Machine-learning estimates, not calculations

We ran estimated HSE06 on a complex of C at a N site and a C_N substitution in beta-Si3N4 [P63/m] (remark: shallow levels aren't counted) and found that its location of ε(+1/0) above the valence band edge is 1 eV.
When interstitial Ni directly beside N at an interstitial site in wurtzite GaN is calculated with estimated HSE06 (remark: shallow levels aren't counted), the E(+2/+1) − E_VBM is 0.86 eV.
We ran ML-HSE06 on interstitial Re in charge state +2 in monoclinic HfO2 and found that its diffusion barrier is 3.31 eV.
When Nb occupying one Ge site immediately neighbouring a single P atom replacing Ge in hexagonal GeO2 is calculated with surrogate HSE06, the binding energy for Nb_Ge(+1) + P_Ge(+1) → Nb_Ge–P_Ge(+2) is -0.39 eV.
We ran estimated HSE06 on the Ge-on-Y substitution and W on the Y sublattice side by side in cubic Y2O3 [Ia-3] (remark: shallow levels aren't counted) and found that its depth of the -3/-4 level below the CBM is 0.07 eV.
We ran surrogate HSE06 on one Nb atom in place of a host Si atom directly beside one Na atom in an interstitial position in α-quartz SiO2 and found that its binding energy (positive if they attract) (Fermi level at mid-gap) is -0.39 eV.
We ran ML-estimated r2SCAN on As_int with charge +1 in SnO [P4/nmm] (tetragonal) and found that its rate-limiting migration barrier is 0.79 eV.
When interstitial Nb diffusion in GaAs [F-43m] (zinc-blende, charge 0) is calculated with ML-r2SCAN, the activation energy for migration is 1.55 eV.
When a nearest-neighbor pair of the O vacancy and substitutional C on the O sublattice in rutile SnO2 [P42/mnm] is calculated with estimated HSE06 (remark: shallow levels aren't counted), the +6/+4 ionization level above the VBM is 0.98 eV.
When a single N atom replacing C adjacent to the K_i defect in 4H-SiC [P63mc] is calculated with ML-predicted HSE06 (remark: shallow levels aren't counted), the +2/0 charge-state transition energy above the VBM is 2.68 eV.
We ran ML-estimated HSE06 on Ca on In's site next to Ta on In's site in bixbyite In2O3 and found that its association energy for Ca_In(-1) + Ta_In(+2) → Ca_In–Ta_In(+1) is 0.99 eV.
When the C_Cd-V_Te complex in zinc-blende CdTe [F-43m] is calculated with surrogate HSE06, the association energy for C_Cd(0) + v_Te(+2) → C_Cd–v_Te(+2) is 0.73 eV.
When an O interstitial beside O at a Se site in bulk 2H-WSe2 is calculated with ML-predicted HSE06, the neutral-state association energy is 0.52 eV.
We ran ML-predicted HSE06 on Si on Ti's site next to Y on Ti's site in anatase TiO2 and found that its energy gain upon Si_Ti(0) + Y_Ti(-1) → Si_Ti–Y_Ti(-1) is 0.16 eV.
We ran surrogate HSE06 on an As_C substitution next to K replacing a C atom in diamond (C) and found that its energy gain upon As_C(+1) + K_C(-3) → As_C–K_C(-2) is 3.12 eV.
When In replacing a Si atom paired with the O vacancy in zircon, ZrSiO4 is calculated with ML-predicted HSE06, the complex binding energy for total charge -2 is 0.88 eV.